Estimated by a model fitted to DFT

[estimated HSE06] α-Al2O3, nearest-neighbor pair of interstitial lithium and titanium replacing an aluminum atom (remark: shallow levels aren't counted): thermodynamic charge transition level (0/-2) from the valence band = 7.86 eV
[surrogate HSE06] beta-Si3N4, B on Si's site next to a vacancy of Si (remark: shallow levels aren't counted): transition level above valence band (-2/-3) = 2.41 eV
[estimated HSE06] monoclinic ZrO2, substitutional Mg on the Zr sublattice paired with a Re_Zr substitution (remark: shallow levels aren't counted): (0/-1) level measured from the valence band maximum = 3.23 eV
[ML-predicted HSE06] wurtzite AlN [P63mc], Mn substituting for Al next to a P atom occupying a N site (remark: shallow levels aren't counted): thermodynamic charge transition level (0/-1) from the valence band = 2.86 eV